- Al2SeS2 in Cc: ML-r2SCAN shifted to the HSE06 gap photon energy at which the direct absorption coefficient reaches 10 μm⁻¹ 4.72 eV
- BaCaS8O26 in Pmmm: ML-r2SCAN shifted to the HSE06 gap photon energy at which the direct absorption coefficient reaches 10 μm⁻¹ 8.72 eV